# Estimates from a network trained on simulations

Calculations on Vac_Hg× in Y2CuHgSe5 [Cmc21] (at the Hg-rich extreme) with ML-r2SCAN yield a change in total magnetic moment of 0.0 μB.
With ML-r2SCAN, we obtain for Vac_S× in Mn2SiS4 [Pnma] (at the S-rich extreme) a change in total magnetic moment of 0.0 μB.